Estimated by a model fitted to DFT

compound, space group, case, functional, remark, result
calcium fluoride (CaF₂), "Fm-3m, #225", Mg_{Ca}–Be_{Ca} center, surrogate HSE06, -, binding energy (positive if they attract) (Be_Ca(+1) + Mg_Ca(+1) → Be_Ca–Mg_Ca(+2)) 0.33 eV
2H-WS2, P63/mmc, Fe on W's site next to Re on W's site, ML-estimated HSE06, -, binding energy (positive if they attract) (Fe_W(-2) + Re_W(+1) → Fe_W–Re_W(-1)) 1.03 eV
3C-SiC, "F-43m, #216", Sc_{Si}–N_{Si} center, ML-predicted HSE06, -, binding energy (positive if they attract) (Fermi level at mid-gap) 1.02 eV
2H-AlN, -, Sc_{Al}–P_{Al} center, ML-predicted HSE06, -, binding energy (positive if they attract) (between neutral defects) 0.49 eV
diamond-cubic Ge, -, interstitial vanadium adjacent to interstitial Li, ML-HSE06, -, binding energy (positive if they attract) (Fermi level at the conduction band's bottom) 0.51 eV
indium gallium zinc oxide (InGaZnO₄), "P2/m, #10", "Ge_{In}–Fe_{Ga} center, ordered alloy", ML-estimated HSE06, -, binding energy (positive if they attract) (Fermi level at the valence band's top) -0.25 eV
diamond cubic Si, -, Crᵢ–V_{Si} center, ML-estimated HSE06, shallow levels aren't counted, transition level above valence band (0/-1) 0.75 eV
monoclinic Ga₂O₃, -, Oᵢ–Ba_{Ga} center, ML-HSE06, -, binding energy (positive if they attract) (between neutral defects) 1.41 eV
2H-MoS2, P63/mmc, Sc on Mo's site next to Ta on Mo's site, surrogate HSE06, -, binding energy (positive if they attract) (between neutral defects) -0.11 eV
o-HfO₂, "Pca2₁, #29", Ta_{Hf}–P_{O} center, ML-HSE06, -, binding energy (positive if they attract) (P_O(+5) + Ta_Hf(+1) → P_O–Ta_Hf(+6)) -0.39 eV
wurtzite GaN, P63mc, P on N's site next to Y on Ga's site, ML-HSE06, shallow levels aren't counted, transition level above valence band (+4/+1) 0.13 eV
wurtzite ZnO, -, Cᵢ–Ag_{Zn} center, ML-estimated HSE06, -, binding energy (positive if they attract) (Ag_Zn(0) + C_i(+1) → Ag_Zn–C_i(+1)) 1.7 eV
zinc-blende ZnS, -, "interstitial Sn (Snᵢ) diffusion, q = +4", ML-predicted r2SCAN, -, migration barrier 1.8 eV
HfSiO4, I41/amd, Ti on Hf's site next to interstitial Cu, ML-estimated HSE06, shallow levels aren't counted, transition level above valence band (+3/+2) 0.53 eV
magnesium oxide (MgO), "Fm-3m, #225", Fᵢ–Na_{Mg} center, estimated HSE06, -, binding energy (positive if they attract) (Fermi level at the conduction band's bottom) -0.03 eV
cubic Y₂O₃, -, Feᵢ–Cᵢ center, ML-predicted HSE06, shallow levels aren't counted, transition level above valence band (+6/+5) 1.32 eV
rock-salt TiC, -, Ti-vacancy-assisted migration of Ti-site P, surrogate r2SCAN, -, migration barrier 4.54 eV
h-BN, P63/mmc, "N on B's site next to interstitial vanadium (V, which isn't a vacancy)", estimated HSE06, -, binding energy (positive if they attract) (Fermi level at the conduction band's bottom) 3.66 eV
bixbyite In₂O₃, -, W_{In}–S_{O} center, surrogate HSE06, shallow levels aren't counted, transition level above valence band (+5/+3) 0.76 eV
cubic GaAs, -, Gaᵢ–Mg_{Ga} center, estimated HSE06, -, binding energy (positive if they attract) (between neutral defects) 1.94 eV
θ-Al₂O₃, "C2/m, #12", Zr_{Al}–N_{O} center, ML-estimated HSE06, shallow levels aren't counted, transition level above valence band (0/-1) 6.09 eV
anatase TiO₂, "I4₁/amd, #141", Y_{Ti}–As_{O} center, surrogate HSE06, shallow levels aren't counted, transition level above valence band (-1/-2) 2.68 eV
GaP, F-43m, "Nb migration by the vacancy mechanism, zinc-blende, on Ga's site, paired with a vacancy of Ga, charge -1", ML-estimated r2SCAN, -, migration barrier 2.19 eV
2H-WSe₂, -, N_{Se}–Hf_{W} center, surrogate HSE06, -, binding energy (positive if they attract) (Fermi level at the valence band's top) 0.47 eV